Estimates for ideal, clean interfaces

| Formula | Functional | Separation work [J/m²] |
|---|---|---|
| orthorhombic Pd<sub>3</sub>B (001)/cubic HoTl (100) interface | ML-predicted r2SCAN+rVV10 | 3.63 |
| P63/mmc K3Sb(10-10) on P-3m1 SrMg2N2(0001) | ML-predicted r2SCAN+rVV10 | 0.38 |